ML estimates for real and hypothetical materials (not simulated directly):

K2CdGeTeS3 (space group Cm), neutral K vacancy (V_{K}), at the K-rich extreme by ML-r2SCAN => formation energy 3.37 eV
stack with a mixed oxide of barium (50%) and rubidium (50%) between amorphous SiO2 and amorphous HfO2 by ML-r2SCAN (remark: a learned potential made the glass; this method failed a lab check; the HfO2 is largely crystalline) => ΔVt -1.798 V